A fitted model's guesses

ML-r2SCAN run on orthorhombic ReVHf in Imma, No. 74, (103) surface plane finished: electron work function = 4.0 eV
ML-r2SCAN run on tetragonal Al2Cu2Y in I4/mmm, No. 139, (112) surface plane finished: electron work function = 4.1 eV